Neural-network predictions for known or invented materials (not simulated directly)

ML-r²SCAN+rVV10 run on amorphous Si-Li-O (cation ratio Si:Li = 93:7) (remark: a learned potential made the glass) finished: Young's modulus = 69 GPa
ML-r²SCAN+rVV10 run on amorphous NiSi4 (2.161 g/cm3) (remark: a learned potential made the glass) finished: Young's modulus = 108 GPa
ML-r2SCAN run on Ni4Co glass (remark: a learned potential made the glass; the modulus is about 15% above a fully relaxed glass's) finished: Young's modulus = 135 GPa
ML-r²SCAN+rVV10 run on amorphous Si-Y-P-O (cation ratio Si:Y:P = 83:9:8) (remark: a learned potential made the glass) finished: Young's modulus = 65 GPa
ML-r²SCAN+rVV10 run on amorphous Si0.47C0.53:H (34 at.% H, 2.349 g/cm3) (remark: a learned potential made the glass) finished: Young's modulus = 181 GPa
ML-r²SCAN+rVV10 run on amorphous Te-Sb (17 at.% Sb, balance Te) (remark: a learned potential made the glass) finished: Young's modulus = 20 GPa
ML-r²SCAN+rVV10 run on amorphous Ge43Ga13Te31Se13 (remark: a learned potential made the glass) finished: Young's modulus = 38 GPa
ML-r²SCAN+rVV10 run on amorphous Zn38Se40Te22 (remark: a learned potential made the glass) finished: Young's modulus = 31 GPa
ML-r²SCAN+rVV10 run on amorphous (Hf0.44Zr0.39Ti0.17)O2 (remark: a learned potential made the glass) finished: Young's modulus = 141 GPa
ML-r²SCAN+rVV10 run on amorphous niobium germanium zirconium oxide (Nb0.6Ge0.23Zr0.17O2.3) (remark: a learned potential made the glass) finished: Young's modulus = 72 GPa
ML-r²SCAN+rVV10 run on amorphous boron aluminum silicon lanthanum oxide (B0.46Al0.27Si0.2La0.07O1.6) (remark: a learned potential made the glass) finished: Young's modulus = 58 GPa
ML-r²SCAN+rVV10 run on amorphous Ti-Nb-O (cation ratio Ti:Nb = 84:16) (remark: a learned potential made the glass) finished: Young's modulus = 115 GPa
ML-r²SCAN+rVV10 run on amorphous Te-Ge-Si (35 at.% Ge and 28 at.% Si, balance Te) (remark: a learned potential made the glass) finished: Young's modulus = 42 GPa
ML-r²SCAN+rVV10 run on amorphous Te-Ge-Se-Ga (23 at.% Ge, 13 at.% Se and 12 at.% Ga, balance Te) (remark: a learned potential made the glass) finished: Young's modulus = 24 GPa
ML-r2SCAN run on amorphous Fe86B11Zr3 (remark: a learned potential made the glass; the modulus is about 15% above a fully relaxed glass's) finished: Young's modulus = 151 GPa
ML-r²SCAN+rVV10 run on amorphous As-S-Ge-Te (23 at.% S, 20 at.% Ge and 11 at.% Te, balance As) (remark: a learned potential made the glass) finished: Young's modulus = 27 GPa
ML-r²SCAN+rVV10 run on amorphous Si27.5Al10.5B2.4O29.8N29.8 (remark: a learned potential made the glass) finished: Young's modulus = 166 GPa
ML-r²SCAN+rVV10 run on amorphous Se-Ga-Ag (24 at.% Ga and 19 at.% Ag, balance Se) (remark: a learned potential made the glass) finished: Young's modulus = 35 GPa
ML-r²SCAN+rVV10 run on amorphous Si0.808N0.192:H (27 at.% H, 2.516 g/cm3) (remark: a learned potential made the glass) finished: Young's modulus = 127 GPa
ML-r²SCAN+rVV10 run on amorphous Se-Ge (4 at.% Ge, balance Se) (remark: a learned potential made the glass) finished: Young's modulus = 12 GPa
ML-r²SCAN+rVV10 run on amorphous boron aluminum lithium oxide (B0.44Al0.31Li0.25O1.25) (remark: a learned potential made the glass) finished: Young's modulus = 69 GPa
ML-r²SCAN+rVV10 run on amorphous Ge43Si14Se43 (remark: a learned potential made the glass) finished: Young's modulus = 37 GPa
ML-r²SCAN+rVV10 run on amorphous (Ge0.51Sn0.49)O2 (remark: a learned potential made the glass) finished: Young's modulus = 85 GPa
ML-r²SCAN+rVV10 run on amorphous Fe84B16 at 2.901 g/cm³ (remark: a learned potential made the glass) finished: Young's modulus = 277 GPa